Neural-network predictions for possibly hypothetical materials (not first-principles results).

## SrNiCuSi(01$\bar{1}$1) surface (space group P$\bar{3}$m1)
ML-PBEsol results
work function: 3.41 eV